Calculated results with some random noise added

[approximate HSE] monoclinic hafnium(IV) oxide, complex formed by an Y-on-Hf substitution and the Cu interstitial: complex binding energy (positive = bound) for EF = Ev + Eg/2 = 0.47 eV